Surrogate-model predictions

Task: estimate the ML-estimated HSE06 result for a nearest-neighbor pair of a V_In vacancy and rhenium substituting for indium in bixbyite In2O3 (remark: shallow levels aren't counted).
Answer: +1/0 level relative to the VBM 1.9 eV

Q: What does estimated HSE06 give for Ti on the B site next to interstitial Na in h-BN (P63/mmc) (remark: shallow levels aren't counted)?
A: The transition level above valence band (0/-1) is 5.53 eV.